Estimates, from a fitted model

compound | ML-estimated bulk modulus [GPa]
Hf(Mo3S4)2, 104
calcium monohydride (CaH), 37.0
Fe1.85Ba0.15S3, 61
Al2SiS4F2, 39.1
Na2Si2Pt2O7, 67
cubic TiSi0.147C0.833 [Fm-3m, cubic], 202
Sr4Nb2S9, 45.9
Os5B4, 389
Ca5NbP5, 58
Co24S4, 172
As3IrO9, 79
Ba2H14Se2O14, 25.0
AgTiSi2O6, 119
Sr0.0564Ba1.8236Ta15O32, 152
TlCr2Hg3, 59
Eu2La, 14.5
PrAu3P, 102
NbP0.9Fe0.1, 196
K3GaH6, 15.4
Mn(CoS2)2, 97
DyCo6In6, 119
ScAl8Zn4, 85
O(FeSb3)4 [Im-3], 94
Ti3Al1.045Ru0.055C1.8, 162
B4Pd5, 185
SbCoNi, 143
orthorhombic Na2P3 [Fmmm, orthorhombic], 28.1
samarium digermanate (Sm2Ge2O7), 139
HfSeS [P4/nmm], 36.9
K0.5Na1.5MgC2O6, 62
tetragonal AlFe4O8 [I4/mmm, tetragonal], 201
Cl6IKY2, 16.4